Surrogate-model predictions

Substitutional W on the Hf site adjacent to substitutional W on the Hf site in monoclinic HfO2 was studied in ML-estimated HSE06 (remark: shallow levels aren't counted), where its transition level for +2/+1 relative to the VBM equals 3.28 eV.